ML estimates for known or invented materials (not simulated directly)

Calculations on trigonal K5CaF7 (P3221, no. 154) with ML-r2SCAN yield an electronic permittivity by r2SCAN of 1.89.
Calculations on cubic Mg3PbSe4 (P-43m, no. 215) with ML-r2SCANh yield an electronic permittivity of 5.18.
With ML-HSE06, we obtain for monoclinic C11H11N3 (C2, no. 5) an electronic permittivity of 2.96.
Calculations on trigonal NaLiMnSe2 (P3m1, no. 156) with ML-r2SCAN and r2SCAN+rVV10 yield an electronic permittivity of 4.85.